ML-r2SCAN+rVV10 predicts that V2MoN2S4 in P2 has a bulk modulus −V(∂P/∂V) of 39 GPa.
ML-r²SCAN predicts that Hf(P₂S₆)₂ in I4₁/a has a bulk modulus −V(∂P/∂V) of 22 GPa.
ML-r²SCAN predicts that La₂Ti₄Al₃In₄Rh₂ in R3̄m has a bulk modulus −V(∂P/∂V) of 93 GPa.
ML-r²SCAN gives In₆Co₄Ni₂Sn₃P₁₂ in C2/m a bulk modulus −V(∂P/∂V) of 97 GPa.
ML-r²SCAN gives Hf₉Mo₃CN₃O₂ in P3̄m1 a bulk modulus −V(∂P/∂V) of 225 GPa.
ML-r²SCAN gives La₃IrGa₃Cd₂ in P6̄2m a bulk modulus −V(∂P/∂V) of 67 GPa.
ML-r²SCAN predicts that W5AlIn6 in Immm has a bulk modulus −V(∂P/∂V) of 143 GPa.
ML-r²SCAN predicts that Nb3PbC2 in P63/mmc has a bulk modulus −V(∂P/∂V) of 180 GPa.
ML-r²SCAN gives CeCrB₂ in Pnma a bulk modulus −V(∂P/∂V) of 119 GPa.
ML-r²SCAN gives Ba₂SiGe₂ in C2/c a bulk modulus −V(∂P/∂V) of 35 GPa.
ML-r²SCAN gives Sc₈Ti₃SiAg₄ in P2/c a bulk modulus −V(∂P/∂V) of 82 GPa.
ML-r²SCAN predicts that Ca₇Sc₆Si₇Pd₅Pt₂₁ in P3m1 has a bulk modulus −V(∂P/∂V) of 142 GPa.
ML-r2SCAN+rVV10 gives Mg₃CdSe₄ in P4̄3m a bulk modulus −V(∂P/∂V) of 52 GPa.
ML-r²SCAN gives ZrTiZnIn in P1 a bulk modulus −V(∂P/∂V) of 101 GPa.
ML-r²SCAN predicts that Ta₄NiRh in I422 has a bulk modulus −V(∂P/∂V) of 240 GPa.
ML-r²SCAN predicts that Hf₆In₂N in P3̄m1 has a bulk modulus −V(∂P/∂V) of 129 GPa.